Surrogate-model predictions for possibly hypothetical materials (not simulated directly)

With ML-HSEsol, we obtain for Ca5Mn2HgBr16 [Cm] an E_form of -1.75 eV/atom.
Calculations on LiMoV2O6 [P1, no. 1] with ML-r2SCAN+U yield a predicted band gap of 0.77 eV.
Calculations on a Ga-on-N antisite defect (Ga_N) in Nd2GaN3 [C2/c, no. 15] with ML-DD-RSH-CAM (remark: further charges may be stable; 4f levels left out) yield an acceptor ionization energy (0/−) of 1.93 eV.
Calculations on the AgPb2Nb3O10(0 1 0) surface [Imm2, no. 44] with ML-DFT-r2SCAN yield an ionization potential of 5.93 eV.
Calculations on a neutral missing Ti atom (v_Ti) in TiGe [P2_13, no. 198] (Ti-rich conditions) with ML-DFT-r2SCAN yield an energy of formation of 2.49 eV.
Calculations on the largely disordered La3Cu/amorphous HfO2 interface with ML-DFT-r2SCAN (remark: a learned potential made the glass; this method failed a lab check) yield a Φm,eff of 3.33 eV.
With ML-r2SCAN+rVV10, we obtain for amorphous Bi45Ni42Hf13 oxide (remark: a learned potential made the glass) a formation energy per atom (E_form) of -1.74 eV/atom.
Calculations on Y2AlTe2Cl5 [C2/m, no. 12] with ML-DFT-HSE06 yield a predicted band gap of 2.87 eV.